# Output of a DFT surrogate for possibly hypothetical materials

CaY9Zn3 (C2/m) by ML-r²SCAN => E_f -0.11 eV atom⁻¹
Os(0001)/ScPO4(100) by ML-r²SCAN+rVV10 (remark: this method failed a lab check) => work of separation 0.86 J/m²